A fitted model's guesses for possibly hypothetical materials

1. monolayer ZrS₃ contacted by Ta (110): ML-r²SCAN+rVV10 Wad (unrelaxed) 5.96 J/m^2
2. monolayer MoSSe (S side down) contacted by VTe₂: ML-r²SCAN+rVV10 Wad (unrelaxed) 0.30 J/m^2
3. monolayer GeS contacted by Cu (100): ML-r²SCAN+rVV10 Wad (unrelaxed) 1.27 J/m^2
4. monolayer MoSe₂ contacted by ZrSiS: ML-r²SCAN+rVV10 Wad (unrelaxed) 0.30 J/m^2
5. monolayer HfSe₂ contacted by Y (0001): ML-r²SCAN+rVV10 Wad (unrelaxed) 2.13 J/m^2
6. monolayer SnO contacted by Cu (100): ML-r²SCAN+rVV10 Wad (unrelaxed) 1.24 J/m^2
7. monolayer α-In2Se3 (tetrahedral In down) on Al(111): ML-r²SCAN+rVV10 Wad (unrelaxed) 0.32 J/m^2
8. monolayer InSe contacted by Ti (112̄0): ML-r²SCAN+rVV10 Wad (unrelaxed) 5.72 J/m^2
9. monolayer WS2 on Ta(100): ML-r²SCAN+rVV10 Wad (unrelaxed) 2.06 J/m^2
10. monolayer ZrS₃ contacted by NiTe₂: ML-r²SCAN+rVV10 Wad (unrelaxed) 0.30 J/m^2
11. monolayer TiS₃ contacted by Ta₂Se: ML-r²SCAN+rVV10 Wad (unrelaxed) 0.44 J/m^2
12. monolayer PbI₂ contacted by Au (110): ML-r²SCAN+rVV10 Wad (unrelaxed) 0.48 J/m^2